Neural-network predictions (not calculations).

cubic IrBaO2S (No. 217); ML-r2SCAN+rVV10; energy of formation: -1.66 eV per atom
Ca2LaTaO6 (P21/c); ML-r2SCAN+rVV10; energy of formation: -3.47 eV per atom